This document contains no calculations or measurements, only machine-learned estimates of what each named method would give. Some random noise has been added.

If you need the pairing energy (isolated neutral defects minus neutral pair, positive if bound) for Zr at a site normally held by Si next to the C_Si substitutional defect in SiGe, ordered as zinc blende (the real alloy is random), surrogate HSE06 gives 0.44 eV.
For reference, the surrogate HSE06 binding energy of the added interstitial for a complex of one vacancy and three P on adjoining lattice sites in Ge (Fd-3m) after capturing an extra Li atom between lattice sites (remark: all defects neutral) is 2.65 eV.
System: an interstitial Hf atom at the amorphous AlO1.29N0.14/Si(001) interface (remark: an idealized interface; a learned potential made the glass); functional: surrogate r2SCAN; solute segregation energy (energy with the dopant at its preferred interface site less that with it in the semiconductor): about -0.67 eV.
The short answer is that the surrogate HSE06 pair binding energy for monolayer MoSe2 containing the Cl adatom and the Au-on-Mo substitution as nearest neighbours (remark: all defects neutral) is 1.0 eV.
Estimated defect-defect binding energy for an extra Zr atom between lattice sites as a nearest neighbour of C at a site normally held by O in β-Ga2O3 (remark: all defects neutral) (surrogate HSE06): 3.44 eV.
With the surrogate HSE06 functional, the binding energy for the 1NN complex of the W_Ge substitutional defect with a vacancy on the Ge sublattice in rutile GeO2 (remark: all defects neutral) works out to 3.2 eV.
The surrogate HSE06 value of the stepwise interstitial binding energy for an interstitial Na atom trapped by a vacancy decorated with three P on adjacent substitutional sites in Si (remark: all defects neutral) is about 2.95 eV.
The surrogate HSE06 value of the pairwise binding energy for the O-on-S substitution and the Ca_Zn substitutional defect on neighbouring sites in ZnS (F-43m) (remark: all defects neutral) is 0.7 eV.
The surrogate r2SCAN result for the relaxed separation work of an interface holding 8.0 atoms/nm² of C between Ag(111) and Al2O3(0001) (corundum structure) (remark: not checked against measurements) is about 0.9 J/m².
The surrogate HSE06 number for the pair binding strength (energy by which the neutral pair lies below its separate neutral constituents) of a complex of an interstitial Zr atom and the Au interstitial at nearest-neighbour separation in anatase TiO2 is 0.99 eV.
